Calculated results with some random noise added

approximate HSE06 run on 4H-SiC, C on Si's site next to interstitial C finished: +1/0 ionization level above the VBM = 1.85 eV